Calculated results with some random noise added

At the approximate HSE06 level, the (In_Hf + Sn_Hf) complex in monoclinic HfO2 [P2_1/c] (remark: the host may rearrange around In_Hf–Sn_Hf(+1)) shows an ε(+/0) − Ev of 0.33 eV.
At the approximate HSE06 level, the (V_As + V_Ga) complex in GaAs shows an ε(0/2−) − Ev of 1.01 eV.
At the approximate HSE06 level, the (Hf_In + V_O) complex in bixbyite In2O3 [Ia-3] shows an Eb (positive if bound) for neutral defects of -0.24 eV.
According to approximate HSE06, O on C's site next to P on Si's site in 3C-SiC [F-43m] has an ε(3+/2+) − Ev of -0.24 eV.